Bi(0001) in contact with Si-terminated La2SiO5(010)
functional: ML-r²SCAN+rVV10
remark: this method failed a lab check
work of separation: 0.35 J m-2

Eu3Ga2P4(111) surface (space group Pa-3)
functional: ML-DFT (r2SCAN)
work function: 3.21 eV

Sr3Ca6InRhO12(10-2) surface (space group P-1)
functional: ML-DFT (r2SCAN)
valence band maximum below the vacuum level: 3.15 eV

amorphous Hf67Zr27B6 oxynitride with 8% N
functional: ML-r²SCAN+rVV10
remark: a learned potential made the glass
elastic modulus (E): 146 GPa

TiN(100)/ML SnS2 junction
functional: ML-r²SCAN+rVV10 with HSE06 band edges
remark: this method failed a lab check
electron barrier height: 0.13 eV

O2Pt (space group I4/mmm), (001) surface
functional: ML-DFT (r2SCAN)
work function: 6.83 eV

non-crystalline Si–P–Y–O–N (17.3 at.% Si, 15.1 at.% P, 4.4 at.% Y, 31.6 at.% O and 31.6 at.% N)
functional: ML-r²SCAN with HSE06's shift
remark: a learned potential made the glass; this method failed a lab check
predicted E_Tauc: 4.88 eV

MgCu2 on ZnO(0001)
functional: ML-DFT (r2SCAN)
interface energy E_int: -2.57 J m-2

GaS (space group P-6m2), chlorine on the sulfur site (Cl_{S}), at the chemical potential limit most favorable to the defect
functional: ML-r²SCAN+rVV10 with HSE06 band edges
remark: further charges may be stable
defect formation energy E^f for a mid-gap Fermi level: 1.11 eV

Rb5BiCr4O16 (space group C2/c)
functional: ML-DFT (r2SCAN)
ΔEf: -2.03 eV atom⁻¹

Li2Fe2W3O12 (space group Pbcn)
functional: ML-hybrid DFT (HSE06)
predicted band-gap energy: 3.08 eV

CePt2Au3 (space group Imm2)
functional: ML-DFT (r2SCAN)
shear modulus: 46.7 GPa

SmLuO3 (space group Pnma)
functional: ML-r²SCAN, quasi-harmonic to first order
mean linear thermal expansion coefficient at 300 K from r2SCAN: 7.9 ppm/°C

RbSrCrPtS2O10 (space group Pm)
functional: ML-r²SCAN and HSE06
static dielectric constant ε0: 7.1

non-crystalline Al–Ca–La–O–N (31.9 at.% Al, 6 at.% Ca, 5.2 at.% La, 47.2 at.% O and 9.7 at.% N)
functional: ML-r²SCAN+rVV10
remark: a learned potential made the glass
density: 3.57 g/cm³

SnTa2O6 (space group P4), O migration by the vacancy mechanism, charge: -2, path: the easiest
functional: ML-r²SCAN on a learned potential's paths
diffusion barrier: 1.01 eV